Rough figures, taken from calculations and perturbed at random

1. 4H-SiC [P63mc], Cl on C's site next to P on C's site: approximate HSE06 binding energy for (Cl(C)-P(C))^{+2} formed from Cl(C)^{+1} + P(C)^{+1} (positive if bound) -0.37 eV